Q: What does ML-HSE06 give for a Cr$_{\mathrm{Sn}}$ center in MgO$_5$Sn$_2$ (#63) (remark: further charges may be stable)?
A: The (-/0) acceptor level above the valence band is 2.22 eV.

Task: estimate the ML-r2SCAN with HSE06 band edges result for an Al$_{\mathrm{Sn}}$ center in AsBePSn (#24) (remark: further charges may be stable).
Answer: (-/0) acceptor level above the valence band 0.02 eV